Estimates, from a fitted model

# ML-estimated fundamental gap [electron volts]; ML-estimated Debye temperature [K]
Cu$_{0.5}$Sn$_{1.54}$GePb$_{0.21}$S$_{4}$ 1.5, 232
NaNbS3 1.4, 261
Ag$_{0.97}$Cu$_{0.03}$AlSe$_{2}$ 2.6, 213
Sc$_{2}$Cu$_{3}$P$_{4}$O$_{16}$ [P2$_{1}$/c] 3.0, 511
Fe$_{2}$O$_{4}$P [R$\bar{3}$m] 2.9, 471
OsAs0.2P1.8 1.1, 514
Na0.85Cs2ScLi0.15I6 3.0, 122
CaNbFeO5 [C2/c] 2.1, 492
NbS2NO7 3.5, 310
Pb$_{0.96}$Ge$_{0.04}$Se 0.23, 167
P$_{0.4}$V$_{3.6}$Cr$_{2}$O$_{13}$ 2.4, 477
Zn$_{2}$AgGaTe$_{4}$ 1.5, 204
H$_{2}$CuC$_{2}$N$_{4}$ 2.9, 284
Ca$_{0.2}$Ba$_{0.8}$MgBiF 0.8, 236
Eu$_{3}$Er$_{2}$(PS$_{4}$)$_{4}$ 2.4, 250
Ti$_{0.969}$Ga$_{0.0208}$Fe$_{0.0052}$S$_{0.005}$O$_{2}$ 3.2, 686
RbSrZn$_{3}$B$_{3}$O$_{9}$ 3.2, 364
Ge$_{0.06}$Si$_{1.94}$N$_{2}$O 6.1, 836
EuSi$_{0.2}$HgGe$_{0.8}$Se$_{4}$ 2.0, 173
Cs2Ce2Tm2S7 2.3, 226
K$_{2}$Ge(AgTe$_{2}$)$_{2}$ 1.1, 142
KIn$_{5}$S$_{8}$ 2.2, 229
I$_{5}$P 1.9, 97.0
BaMn(IO$_{3}$)$_{4}$ 3.1, 229
Sn$_{0.67}$Ge$_{0.33}$Se [Pnma] 0.9, 195
Mn$_{0.4}$Co$_{0.6}$S$_{0.89}$ 1.0, 335
Cs2H4Pd 3.6, 136
Ga$_{3}$As$_{2}$ 1.0, 300
LiPSe$_{2}$ 1.5, 230
Li$_{0.94}$Cu$_{0.06}$Ge$_{2}$N$_{3}$ 3.1, 619
YMnS3 1.3, 326
CAs$_{3}$N$_{2}$Br$_{13}$ 2.9, 119